Machine-learning estimates, not calculations

Formula, Theory, Remark, Ideal work of separation [J m⁻²]
Pm-3n W (111) deposited on Im-3m Ra (110), ML-estimated r2SCAN+rVV10, -, 1.95
P63/mmc Ti2GaC(0001) on R-3m NiCl2(0001), ML-estimated r2SCAN+rVV10, this method failed a lab check: work of separation, 0.62
Fm-3m LaTe (100) deposited on P21/c Ba3P14 (010), ML-estimated r2SCAN+rVV10, this method failed a lab check: work of separation, 0.89
Fm-3m Cu (100) deposited on Fd-3m LaRh2 (100), ML-estimated r2SCAN+rVV10, -, 2.85
I4/mmm La2BiO2 (101) deposited on Cmce CoGe2 (111), ML-estimated r2SCAN+rVV10, -, 1.34
R-3m RbLaO2 (10-14) deposited on R-3c LaAlO3 (01-12), ML-estimated r2SCAN+rVV10, -, 1.02
Im-3m Nb (110) deposited on Pnma LaAsTe (001), ML-estimated r2SCAN+rVV10, this method failed a lab check: work of separation, 2.19
P21/c MoO2(010) on I4/mcm Mo5Si3(110), ML-estimated r2SCAN+rVV10, -, 2.83
P63mc MoN (11-20) deposited on P213 RhSi (111), ML-estimated r2SCAN+rVV10, -, 3.5
AgMg (110) on a C-terminated W2C (110) substrate, ML-estimated r2SCAN+rVV10, "this method has passed no lab check, and failed one on pairs that react", 2.18
Cmm2 V2MoO8 (010) deposited on P-43m Cu3TaSe4 (110), ML-estimated r2SCAN+rVV10, -, 0.62
Im-3m Na (111) deposited on Fm-3m Cu (111), ML-estimated r2SCAN+rVV10, -, 1.29
Fm-3m Ar (111) deposited on Pa-3 MgSe2 (110), ML-estimated r2SCAN+rVV10, -, 0.14
Fd-3m Y2Ti2O7 (110) deposited on Pm-3m CsBr (110), ML-estimated r2SCAN+rVV10, -, 0.45
Tl (0001) on an α-cristobalite-type SiO2 (111) substrate, ML-estimated r2SCAN+rVV10, this method failed a lab check: a work of adhesion's change between two substrates, 0.42
P6/mmm YbSi2(11-20) on P63/mmc GaS(0001), ML-estimated r2SCAN+rVV10, this method failed a lab check: work of separation, 0.49
Be (0001) on a baddeleyite-type ZrO2 (−111) substrate, ML-estimated r2SCAN+rVV10, this method failed a lab check: a work of adhesion's change between two substrates, 1.21
Fm-3m YP (100) deposited on I4/mmm ZrH2 (101), ML-estimated r2SCAN+rVV10, -, 1.32
Fd-3m LaPt2 (100) deposited on Pm-3m YbIn (110), ML-estimated r2SCAN+rVV10, -, 2.46
Os (0001) on a ZrSi2 (001) substrate, ML-estimated r2SCAN+rVV10, "this method has passed no lab check, and failed one on pairs that react", 4.07
Cmcm HfGe2 (010) deposited on I41/amd Mo2N (001), ML-estimated r2SCAN+rVV10, -, 3.07
P-3m1 Ag2F (01-11) deposited on P21/c NdCuS2 (001), ML-estimated r2SCAN+rVV10, this method failed a lab check: work of separation, 1.32
P6/mmm ZrB2 (10-11) deposited on R-3c ZnCO3 (10-14), ML-estimated r2SCAN+rVV10, this method failed a lab check: work of separation, 1.13
P42/mnm CrO2 (110) deposited on P-3m1 PtTe2 (0001), ML-estimated r2SCAN+rVV10, -, 0.72
F-43m InP (110) deposited on C2221 Y3TaO7 (100), ML-estimated r2SCAN+rVV10, -, 0.93
R-3m CaGa2As2(11-20) on F-43m AlAs(110), ML-estimated r2SCAN+rVV10, -, 0.93
Cmcm ZrSi2(001) on Fdd2 Sr3P4(010), ML-estimated r2SCAN+rVV10, this method failed a lab check: work of separation, 1.07
Ti(0001) on Si-ended Mo5Si3(110) (W5Si3 structure), ML-estimated r2SCAN+rVV10, "this method has passed no lab check, and failed one on pairs that react", 4.65
Pnma CoB (210) deposited on Pm-3m YZn (100), ML-estimated r2SCAN+rVV10, -, 3.69
Cmc21 Ag2GeS3 (110) deposited on Fm-3m CsF (100), ML-estimated r2SCAN+rVV10, -, 0.26
P63/mmc ZrNi3(10-10) on Cmcm ZrSi2(010), ML-estimated r2SCAN+rVV10, -, 4.85
I4/mcm Cr5B3 (001) deposited on I41/a BaWO4 (001), ML-estimated r2SCAN+rVV10, this method failed a lab check: work of separation, 1.86